Estimated by a model fitted to DFT

trigonal CaMg2Sb2(0001)/rhombohedral Th3N4(0001) by estimated r2SCAN+rVV10 → W_sep 1.23 J/m^2
cubic PdCu3(110)/B2 TmTl(100) by estimated r2SCAN+rVV10 → W_sep 3.47 J/m^2
orthorhombic LaRh(010)/bcc Cr(110) by estimated r2SCAN+rVV10 → W_sep 2.6 J/m^2
orthorhombic Hf3AlN(021)/cubic HfRu(110) by estimated r2SCAN+rVV10 → W_sep 4.18 J/m^2